Estimated by a model fitted to DFT

Compound & Space group & System & Functional & Remark & Result \\
\hline
zinc-blende GaAs & F-43m & As atom at an interstitial site next to a Na atom at an interstitial site & ML-HSE06 & shallow levels aren't counted & ε(+1/0) − E_V 0.48 eV \\
monoclinic HfO2 & P21/c & Se on O's site next to interstitial O & ML-predicted HSE06 & - & stabilization energy of the pair in Se_O(+4) + O_i(0) → Se_O–O_i(+4) 3.14 eV \\
InGaZnO4 & P2/m & extra Na atom between lattice sites as a nearest neighbour of Na substituting for Zn, an ordered alloy & ML-HSE06 & - & binding energy for all-neutral constituents 3.14 eV \\
tetragonal rutile SnO2 & - & nearest-neighbor pair of Te in place of one O atom and Be on the Sn site & ML-HSE06 & - & binding energy of the 0 complex 3.58 eV \\
Sc2O3 & Ia-3 & Sn interstitial, q = 0, bixbyite & surrogate r2SCAN & - & kinetic barrier to long-range diffusion 1.19 eV \\
bcc Nb & - & B(i) & surrogate r2SCAN & - & migration energy 1.12 eV \\
orthorhombic Si2N2O & - & B_Si-Zn_Si complex & ML-estimated HSE06 & - & binding energy when E_F lies at mid-gap -1.24 eV \\
MoS2 & P63/mmc & interstitial Cu diffusion, bulk 2H, charge 0 & ML-estimated r2SCAN & - & migration energy 0.59 eV \\